Estimated by a model fitted to DFT

With estimated HSE06, we obtain for Cu at an interstitial site paired with F at an interstitial site in zinc blende gallium(III) antimonide in #216 a binding energy (positive if they attract) (Fermi level at the conduction band's bottom) of 0.39 eV.

Calculations on a Ga dopant on a Si site paired with a Na dopant on a Si site in beta-trisilicon tetranitride with estimated HSE06 yield a binding energy (positive if they attract) (between neutral defects) of 0.84 eV.

With ML-HSE06, we obtain for Te on O's site next to Zn on Al's site in theta-Al2O3 in C2/m a binding energy (positive if they attract) (Fermi level at mid-gap) of 0.48 eV.

Calculations on a Mg dopant on a Si site paired with Fe at an interstitial site in quartz (silicon(IV) oxide) in #154 with ML-HSE06 yield a binding energy (positive if they attract) (between neutral defects) of 5.4 eV.

Calculations on an As dopant on a Ge site paired with a Mo dopant on a Ge site in rutile germanium(IV) oxide with surrogate HSE06 yield a binding energy (positive if they attract) (As_Ge(+1) + Mo_Ge(0) + e⁻ → As_Ge–Mo_Ge(0)) of 0.54 eV.

Calculations on a C dopant on a Hf site paired with an In dopant on a Zr site in hafnium zirconate in #7 (ordered alloy structure) with surrogate HSE06 yield a binding energy (positive if they attract) (C_Hf(+2) + In_Zr(0) → C_Hf–In_Zr(+2)) of 0.86 eV.

Calculations on a Ga dopant on an In site paired with a P dopant on an O site in cubic diindium trioxide with ML-estimated HSE06 yield a binding energy (positive if they attract) (Ga_In(0) + P_O(+3) → Ga_In–P_O(+3)) of 1.28 eV.

Calculations on a Ta dopant on a Ga site paired with C at an interstitial site in hexagonal gallium mononitride with ML-estimated HSE06 yield a binding energy (positive if they attract) (Ta_Ga(+2) + C_i(+1) → Ta_Ga–C_i(+3)) of -0.78 eV.

Calculations on an O dopant on a Si site paired with a Sc dopant on a Si site in 4H-carborundum with estimated HSE06 yield a binding energy (positive if they attract) (O_Si(+1) + Sc_Si(-1) → O_Si–Sc_Si(0)) of 1.32 eV.

With estimated HSE06, we obtain for a Mg dopant on a Hf site paired with Ni at an interstitial site in ferroelectric orthorhombic hafnium(IV) oxide a binding energy (positive if they attract) (Fermi level at the host's own trapped hole's level) of 0.8 eV.

With ML-HSE06, we obtain for an Y dopant on a Ga site paired with a Zr dopant on a Ga site in cubic gallium monoarsenide a binding energy (positive if they attract) (Fermi level at mid-gap) of 0.02 eV.

Calculations on Sc on In's site next to interstitial Mn in CuAu-I ordered InGaAs2 in P-4m2 (an ordered alloy) with surrogate HSE06 yield a binding energy (positive if they attract) (Fermi level at mid-gap) of 0.21 eV.

With ML-predicted HSE06, we obtain for a Be dopant on a Ga site paired with a P-site vacancy in zinc blende gallium monophosphide a binding energy (positive if they attract) (Fermi level at mid-gap) of 0.83 eV.

With ML-predicted HSE06, we obtain for Mg on Ti's site next to interstitial Cu in rutile TiO2 in P42/mnm a binding energy (positive if they attract) (Fermi level at mid-gap) of 0.47 eV.

Calculations on an In substitutional paired with a Zn substitutional in c-elemental silicon with estimated HSE06 yield a binding energy (positive if they attract) (In_Si(-1) + Zn_Si(0) → In_Si–Zn_Si(-1)) of 1.09 eV.

With surrogate HSE06, we obtain for a vacancy of Ti next to interstitial Fe in tetragonal SrTiO3 in I4/mcm a binding energy (positive if they attract) (v_Ti(0) + Fe_i(+2) → v_Ti–Fe_i(+2)) of 1.8 eV.

Calculations on Mo on B's site next to interstitial H in h-BN in P63/mmc with estimated HSE06 yield a binding energy (positive if they attract) (Mo_B(0) + H_i(-1) → Mo_B–H_i(-1)) of 1.44 eV.

Calculations on Te on O's site next to interstitial K in wurtzite ZnO in P63mc with ML-predicted HSE06 yield a binding energy (positive if they attract) (Fermi level at the conduction band's bottom) of 0.21 eV.

With surrogate HSE06, we obtain for a La dopant on a Ga site paired with Co at an interstitial site in β-gallium sesquioxide a binding energy (positive if they attract) (La_Ga(0) + Co_i(+2) → La_Ga–Co_i(+2)) of 0.02 eV.

Calculations on a Cd substitutional paired with K at an interstitial site in diamond-cubic germanium with estimated HSE06 yield a binding energy (positive if they attract) (Cd_Ge(-2) + K_i(+1) → Cd_Ge–K_i(-1)) of 0.72 eV.

With estimated HSE06, we obtain for Ga on Si's site next to O on Ge's site in zinc-blende SiGe in F-43m (an ordered alloy) a binding energy (positive if they attract) (Fermi level at the conduction band's bottom) of 0.62 eV.

Calculations on a K dopant on a Cu site paired with a Mo dopant on a Cu site in cuprite (red copper oxide) with surrogate HSE06 yield a binding energy (positive if they attract) (K_Cu(0) + Mo_Cu(+1) → K_Cu–Mo_Cu(+1)) of 0.12 eV.

Calculations on As on S's site next to Cl on S's site in zinc-blende ZnS in F-43m with ML-predicted HSE06 yield a binding energy (positive if they attract) (between neutral defects) of 2.92 eV.

Calculations on C on O's site next to Na on Si's site in Si2N2O in Cmc21 with ML-estimated HSE06 yield a binding energy (positive if they attract) (Fermi level at the valence band's top) of 4.45 eV.